Estimates, from a fitted model

compound | ML-estimated refractive index
RbInSe3O8, 1.78
CaNiV2O7, 2.00
LiPrTiO4, 2.18
Sr3MgSb2O9 (P63/mmc, #194), 1.86
MnMgBi2O6, 2.56
SrLiF3, 1.47
K2NiH4O2F4 (P42/mnm, #136), 1.42
Zn0.9Cr0.1O, 1.97